Estimates for ideal, clean interfaces

cubic TbTe(100) on top of rhombohedral CuRhO2(01-12) | ML-predicted r2SCAN+rVV10 (remark: this method failed a lab check: work of separation) | work of separation per unit area: 2.1 J m-2
trigonal SnSe2(0001) on top of hexagonal ZnS(0001)A [4H polytype] | ML-predicted r2SCAN+rVV10 | work of separation per unit area: 0.19 J m-2
Cr(110)/BeAl2O4(100) | ML-predicted r2SCAN+rVV10 (remark: this method failed a lab check: a work of adhesion's change between two substrates) | interface separation energy: 1.78 J m-2
Cmcm NaAlF4(010) on F-43m HoNiSb(110) | ML-predicted r2SCAN+rVV10 | work of separation per unit area: 0.52 J m-2
hexagonal Tb(0001) on top of orthorhombic TiSi(001) | ML-predicted r2SCAN+rVV10 | work of separation per unit area: 2.99 J m-2
trigonal Mg3Sb2(10-11) on top of orthorhombic Na2PtO2(001) | ML-predicted r2SCAN+rVV10 | work of separation per unit area: 0.91 J m-2
hexagonal YbSi2(10-11) on top of rhombohedral CuAlO2(11-20) | ML-predicted r2SCAN+rVV10 (remark: this method failed a lab check: work of separation) | work of separation per unit area: 1.06 J m-2
rhombohedral PtCoO2(0001) on top of hexagonal ScTe(10-13) | ML-predicted r2SCAN+rVV10 | work of separation per unit area: 4.42 J m-2
cubic ZnGa2O4(111) on top of orthorhombic BiNbO4(010) | ML-predicted r2SCAN+rVV10 | work of separation per unit area: 2.47 J m-2
Li(110)/polar orthorhombic hafnia-structured HfO2(210) | ML-predicted r2SCAN+rVV10 (remark: this method failed a lab check: a work of adhesion's change between two substrates) | interface separation energy: 1.55 J m-2
tetragonal Zr2Si(001) on top of cubic TaC(100) | ML-predicted r2SCAN+rVV10 | work of separation per unit area: 3.17 J m-2
hexagonal Os(0001) on top of tetragonal Mo5Si3(101) | ML-predicted r2SCAN+rVV10 | work of separation per unit area: 5.44 J m-2
tetragonal CoPt(101) on top of tetragonal IrO2(100) | ML-predicted r2SCAN+rVV10 | work of separation per unit area: 2.83 J m-2
orthorhombic Zr2Se(110) on top of orthorhombic Co2Si(100) | ML-predicted r2SCAN+rVV10 | work of separation per unit area: 4.76 J m-2
tetragonal Gd2BiO2(001) on top of orthorhombic Ba2PdF6(100) | ML-predicted r2SCAN+rVV10 (remark: this method failed a lab check: work of separation) | work of separation per unit area: 3.78 J m-2
cubic Ni(110) on top of rhombohedral MnTiO3(0001) | ML-predicted r2SCAN+rVV10 (remark: this method failed a lab check: work of separation) | work of separation per unit area: 1.56 J m-2
cubic Ta(110) on top of rhombohedral KNdTe2(10-11) | ML-predicted r2SCAN+rVV10 (remark: this method failed a lab check: work of separation) | work of separation per unit area: 1.15 J m-2
P63/mmc V2AlC(0001) on Pm-3n Nb3Pt(111) | ML-predicted r2SCAN+rVV10 | work of separation per unit area: 4.63 J m-2
cubic Au(100) on top of rhombohedral RbLuS2(0001) | ML-predicted r2SCAN+rVV10 (remark: this method failed a lab check: work of separation) | work of separation per unit area: 0.43 J m-2
hexagonal TiB2(0001) on top of orthorhombic ZrGeTe4(010) | ML-predicted r2SCAN+rVV10 (remark: this method failed a lab check: work of separation) | work of separation per unit area: 2.87 J m-2
Os(0001)/CeO2(111) | ML-predicted r2SCAN+rVV10 (remark: this method failed a lab check: a work of adhesion's change between two substrates) | interface separation energy: 2.07 J m-2
cubic TiRe(100) on top of orthorhombic Cu2ZnSiS4(110) | ML-predicted r2SCAN+rVV10 (remark: this method failed a lab check: work of separation) | work of separation per unit area: 2.22 J m-2
trigonal IrGe4(10-11) on top of cubic La(111) | ML-predicted r2SCAN+rVV10 | work of separation per unit area: 2.77 J m-2
Cmcm LaRh(010) on P-4m2 Ga2AsP(112) [zincblende (110)] | ML-predicted r2SCAN+rVV10 (remark: this method failed a lab check: work of separation) | work of separation per unit area: 1.45 J m-2
hexagonal YbSi2(11-21) on top of orthorhombic Cr3C(010) | ML-predicted r2SCAN+rVV10 | work of separation per unit area: 4.84 J m-2
Pm-3m FeNi3(111) on R-3c Fe2O3(0001) | ML-predicted r2SCAN+rVV10 (remark: this method failed a lab check: work of separation) | work of separation per unit area: 1.5 J m-2
hexagonal Ho(0001) on top of orthorhombic RuSb2(110) | ML-predicted r2SCAN+rVV10 (remark: this method failed a lab check: work of separation) | work of separation per unit area: 2.8 J m-2
Fm-3m ZrN(100) on P-3m1 CaMg2Bi2(10-11) | ML-predicted r2SCAN+rVV10 (remark: this method failed a lab check: work of separation) | work of separation per unit area: 0.85 J m-2
cubic NdTe(100) on top of tetragonal LaSF(101) | ML-predicted r2SCAN+rVV10 (remark: this method failed a lab check: work of separation) | work of separation per unit area: 0.77 J m-2
Rh(111)/B2O3(01−11) | ML-predicted r2SCAN+rVV10 (remark: this method failed a lab check: a work of adhesion's change between two substrates) | interface separation energy: 0.48 J m-2
rhombohedral PtCoO2(0001) on top of rhombohedral SrCN2(01-12) | ML-predicted r2SCAN+rVV10 (remark: this method failed a lab check: work of separation) | work of separation per unit area: 1.9 J m-2
cubic LaNi2(110) on top of cubic Pd(100) | ML-predicted r2SCAN+rVV10 | work of separation per unit area: 3.86 J m-2